Surrogate-model predictions

According to ML-estimated r2SCAN+rVV10, P-6m2 MoC(11-20)/P4/nmm SnO(001) (remark: this method failed a lab check: work of separation) has a separation work of 1.39 J m⁻².
At the ML-estimated r2SCAN+rVV10 level, P4_2/mnm TaO2(100)/P2_13 RuGe(100) (remark: this method failed a lab check: work of separation) shows a separation work of 1.83 J m⁻².
At the ML-estimated r2SCAN+rVV10 level, Pnma PdGe(101) on R-3m TlBiS2(0001) (remark: this method failed a lab check: work of separation) shows a separation work of 0.56 J m⁻².
At the ML-estimated r2SCAN+rVV10 level, Pmc2_1 ScAlN2(100) [wurtzite (11-20)]/Fm-3m Ba2MgWO6(111) shows a separation work of 1.71 J m⁻².
According to ML-estimated r2SCAN+rVV10, Ce(001) on LiGaO2(010) (β-NaFeO2 structure) (remark: this method failed a lab check: a work of adhesion's change between two substrates) has an ideal work of separation (W_sep) of 2.36 J m⁻².
According to ML-estimated r2SCAN+rVV10, P42/mnm TiO2(100) on Fm-3m YN(100) has a separation work of 0.76 J m⁻².
According to ML-estimated r2SCAN+rVV10, P-3m1 HfTe2(0001)/R-3 CrGeTe3(0001) (remark: this method failed a lab check: work of separation) has a separation work of 0.34 J m⁻².
According to ML-estimated r2SCAN+rVV10, R-3m Th3N4(0001)/P-3m1 AgScSe2(0001) has a separation work of 1.17 J m⁻².